| Crystal | Symmetry | Method | Remark | Result |
|---|---|---|---|---|
| glassy Ge$_{0.31}$Te$_{0.19}$S$_{0.5}$ | - | ML-r²SCAN with HSE06's shift | a learned potential made the glass; this method failed a lab check | predicted Tauc gap 1.32 eV |
| FeMn$_{2}$O$_{3}$ | Cmcm, orthorhombic | ML-r²SCAN+U | without LO-TO splitting | top zone-centre optical mode 570 cm^-1 |